# Machine-learning estimates for materials that may not exist (not simulated directly)

When Zr migration by the interstitial mechanism in Zr6TeS17 in Pm (charge: 1, path: the easiest) is calculated with ML-r²SCAN+rVV10 on a learned potential's paths, the migration energy is 1.55 eV.
We ran ML-r2SCAN on ErTeH in Cmcm and found that its incompressibility is 58 GPa.
When zinc tin trioxide in R-3 is calculated with ML-r2SCAN, the formation energy is -1.71 eV atom⁻¹.
We ran ML-r²SCAN+rVV10 with HSE06 band edges on a ZrSiSe(001) contact on PrCuS2(001) (remark: this method failed a lab check; 4f levels left out) and found that its Schottky barrier Φ_n is 1.00 eV.
When a (111)-oriented HfRhSn surface in F-43m is calculated with ML-r2SCAN, the surface energy is 1.49 J m-2.
When RbCeTeSe in R3m is calculated with ML-r²SCAN+rVV10, the electron band mass is 26.5 m_0.
We ran ML-r2SCAN on a (001)-oriented Er2Fe3Rh4 surface in P-1 and found that its vacuum work function is 3.86 eV.
We ran ML-HSE06 on an Y monovacancy (VY) in Y3AuO6 in P-1 (remark: further charges may be stable) and found that its (0/1+) charge transition level above the VBM is 0.79 eV.
When a Pd(111) coating on orthorhombic perovskite-type SrSnO3(001) is calculated with ML-r²SCAN+rVV10 (remark: this method failed a lab check), the work of interfacial separation per unit area is 1.60 J m-2.
When Y2SbInS6 in Ibca is calculated with ML-r2SCAN, the incompressibility is 66 GPa.
We ran ML-r2SCAN on Tl4Ca3F10 in C2/m and found that its formation energy is -3.10 eV atom⁻¹.
We ran ML-r2SCAN on a WNi4/α-Ga2O3(0001) Schottky contact and found that its interfacial energy σ is 2.14 J m-2.